Estimated by a model fitted to DFT

crystal  space group  case  theory  remark  result
SiC  P63mc  N migration by the vacancy mechanism, 4H, on Si's site, paired with a vacancy of Si, charge 0  estimated r²SCAN  -  migration barrier 6.6 eV
zircon-type ZrSiO4  -  V_O-C_Si complex  ML-estimated HSE  -  binding energy (positive if they attract) (between neutral defects) 0.91 eV
monoclinic hafnium(IV) oxide  -  Co_i-Si_Hf complex  ML-HSE  shallow levels aren't counted  transition level above valence band (0/-1) 4.57 eV
bixbyite In2O3  Ia-3  Si on In's site next to interstitial N  ML-HSE  shallow levels aren't counted  transition level above valence band (+2/+1) 1.78 eV
ordered Hf0.5Zr0.5O2  Pc  Ti_Hf-Na_Hf complex, ordered alloy structure  surrogate HSE  -  binding energy (positive if they attract) (Na_Hf(+1) + Ti_Hf(0) → Na_Hf–Ti_Hf(+1)) 0.49 eV
β-gallium sesquioxide  -  Cr_i-Li_Ga complex  estimated HSE  -  binding energy (positive if they attract) (Fermi level at the host's own trapped hole's level) 1.51 eV
gallium monoarsenide  -  Ni_i-Fe_Ga complex  surrogate HSE  -  binding energy (positive if they attract) (Fe_Ga(0) + Ni_i(0) → Fe_Ga–Ni_i(0)) 0.41 eV
gallium monophosphide  -  K_i-H_i complex  estimated HSE  -  binding energy (positive if they attract) (H_i(-1) + K_i(+1) → H_i–K_i(0)) 0.82 eV
InGaZnO4  P2/m  P on In's site next to Ta on In's site, an ordered alloy  ML-predicted HSE  -  binding energy (positive if they attract) (P_In(0) + Ta_In(+2) → P_In–Ta_In(+2)) 0.48 eV
gallium(III) antimonide  -  Si_Sb-B_Ga complex  ML-HSE  -  binding energy (positive if they attract) (B_Ga(0) + Si_Sb(-1) → B_Ga–Si_Sb(-1)) -0.13 eV
rutile tin(IV) oxide  -  interstitial Cr (Cr_i) diffusion, net charge +4  ML-predicted r²SCAN  -  migration barrier 1.24 eV
zinc blende Si0.5Ge0.5  -  W_Ge-As_Si complex, ordered alloy structure  ML-estimated HSE  -  binding energy (positive if they attract) (Fermi level at mid-gap) 0.31 eV
c-boron nitride  -  V_N-Fe_B complex  ML-estimated HSE  -  binding energy (positive if they attract) (Fe_B(-1) + v_N(-1) → Fe_B–v_N(-2)) 4.08 eV
2H-moly disulfide  P6_3/mmc  Sn_Mo-Br_S complex  ML-estimated HSE  -  binding energy (positive if they attract) (Fermi level at the conduction band's bottom) 1.04 eV
zinc monoxide  -  Mn_Zn-Li_Zn complex  ML-estimated HSE  -  binding energy (positive if they attract) (Li_Zn(-1) + Mn_Zn(+2) → Li_Zn–Mn_Zn(+1)) 1.11 eV
aluminium arsenide  -  F_i-V_Al complex  estimated HSE  -  binding energy (positive if they attract) (v_Al(0) + F_i(-1) → v_Al–F_i(-1)) 1.1 eV
β-trisilicon tetranitride  -  H_i-Fe_i complex  ML-HSE  shallow levels aren't counted  transition level above valence band (+1/0) 2.55 eV
elemental silicon  -  Cr_i-Pd_Si complex  estimated HSE  shallow levels aren't counted  transition level above valence band (+1/0) 0.36 eV
fluorite-type calcium difluoride  -  vacancy-assisted diffusion of substitutional Cl on F sites, triply positive  estimated r²SCAN  -  migration barrier 1.61 eV
tungstenite (tungsten(IV) sulfide)  P6_3/mmc  V_S-Zr_W complex  ML-HSE  shallow levels aren't counted  transition level below conduction band (0/-1) 1.39 eV
hexagonal lanthanum sesquioxide  -  Y_La-S_O complex  ML-HSE  -  binding energy (positive if they attract) (between neutral defects) 0.33 eV
cubic diamond (carbon)  -  Ge_C-Cl_C complex  surrogate HSE  -  binding energy (positive if they attract) (Fermi level at the valence band's top) -0.06 eV
anatase titanium(IV) oxide  I4_1/amd  Sb_Ti-Ca_Ti complex  estimated HSE  -  binding energy (positive if they attract) (Fermi level at the conduction band's bottom) 0.19 eV
α-quartz SiO2  P3221  As on O's site next to interstitial N  surrogate HSE  shallow levels aren't counted  transition level above valence band (-1/-2) 5.68 eV